Values estimated by a neural network for materials that may not exist (not calculations)

SrIn2Te2Se2 (P21/c) was studied in ML-r2SCAN+rVV10 shifted to the HSE06 gap, where its RI at 589 nm equals 3.04.

lanthanum vanadate (I-4) was studied in ML-r2SCAN shifted to the HSE06 gap, where its RI at 589 nm equals 2.08.

Within ML-r2SCAN shifted to the HSE06 gap, Sr10Al2ClF25 (Fd-3m) is found to have a RI at 589 nm of 1.48.

BaMgB4C2O12 (P1) was studied in ML-r2SCAN shifted to the HSE06 gap, where its RI at 589 nm equals 1.62.

LaTcZnH6 (F-43m) was studied in ML-r2SCAN shifted to the HSE06 gap, where its RI at 589 nm equals 3.06.

CsGaSnTe4 (P4/nbm) was studied in ML-r2SCAN+rVV10 shifted to the HSE06 gap, where its RI at 589 nm equals 3.33.

Li2BaAs2O7 (C2/c) was studied in ML-r2SCAN shifted to the HSE06 gap, where its RI at 589 nm equals 1.68.

C14H28N2O4 (P-1) was studied in ML-r2SCAN shifted to the HSE06 gap, where its RI at 589 nm equals 1.59.

KCaCdI5 (Pm) was studied in ML-r2SCAN+rVV10 shifted to the HSE06 gap, where its RI at 589 nm equals 1.97.

Within ML-r2SCAN+U shifted to the HSE06 gap, K4TiF7 (Imm2) is found to have a RI at 589 nm of 1.41.

LuAgSnSe3 (Cmcm) was studied in ML-r2SCAN shifted to the HSE06 gap, where its RI at 589 nm equals 4.04.

Within ML-r2SCAN shifted to the HSE06 gap, LiMg2Hg3As17 (Imm2) is found to have a RI at 589 nm of 4.48.

Within ML-r2SCAN+U shifted to the HSE06 gap, Bi3Ga5O12 (P-1) is found to have a RI at 589 nm of 2.18.

Within ML-r2SCAN+U shifted to the HSE06 gap, LiMnCrF6 (P321) is found to have a RI at 589 nm of 1.54.

AgZn2O4 (I41/a) was studied in ML-r2SCAN shifted to the HSE06 gap, where its RI at 589 nm equals 3.83.

Within ML-r2SCAN+U shifted to the HSE06 gap, NiSn3(PO4)4 (Pm) is found to have a RI at 589 nm of 1.87.

Within ML-r2SCAN+rVV10 shifted to the HSE06 gap, C6H9ClN2 (P-1) is found to have a RI at 589 nm of 1.75.

Within ML-r2SCAN+rVV10 shifted to the HSE06 gap, ordered TcMo7.5W1.5Se10O10 (P-6m2) is found to have a RI at 589 nm of 4.07.

Mg7Zr8O22F2 (Pnnm) was studied in ML-r2SCAN shifted to the HSE06 gap, where its RI at 589 nm equals 1.92.

Within ML-r2SCAN+rVV10 shifted to the HSE06 gap, C4H14ZnN2O7 (P-1) is found to have a RI at 589 nm of 1.56.

Within ML-r2SCAN shifted to the HSE06 gap, BaCa2Zr2O7 (Imm2) is found to have a RI at 589 nm of 1.99.

Within ML-r2SCAN shifted to the HSE06 gap, C21H15NS (P-1) is found to have a RI at 589 nm of 2.07.

Within ML-r2SCAN shifted to the HSE06 gap, Fr2Li3GaGeSe7 (Cm) is found to have a RI at 589 nm of 2.35.

Within an ML model of an independent-particle absorption spectrum (r2SCAN, shifted to HSE06's gap), GeB4Se4 (I-4) is found to have a RI at 589 nm of 3.18.

ordered Cs0.5Rb0.5Se0.5S0.5 (P3m1) was studied in ML-r2SCAN+rVV10 shifted to the HSE06 gap, where its RI at 589 nm equals 1.91.

Ra3(PaO4)2 (R-3m) was studied in ML-r2SCAN shifted to the HSE06 gap, where its RI at 589 nm equals 2.00.

RbCON4H (C2/m) was studied in ML-r2SCAN shifted to the HSE06 gap, where its RI at 589 nm equals 1.68.

Co2B6O9F3(NO3) (P1) was studied in ML-r2SCAN+U shifted to the HSE06 gap, where its RI at 589 nm equals 1.64.

Within ML-r2SCAN+rVV10 shifted to the HSE06 gap, RbKPtS2 (Imm2) is found to have a RI at 589 nm of 2.39.

Within ML-r2SCAN+U shifted to the HSE06 gap, Pb3Mn3(TeO6)(AsO4)2 (P321) is found to have a RI at 589 nm of 1.99.

Within ML-r2SCAN+rVV10 shifted to the HSE06 gap, KSn3Hg9S6Cl20 (Immm) is found to have a RI at 589 nm of 2.15.

Ag2TcI6 (R-3) was studied in ML-r2SCAN+rVV10 shifted to the HSE06 gap, where its RI at 589 nm equals 3.19.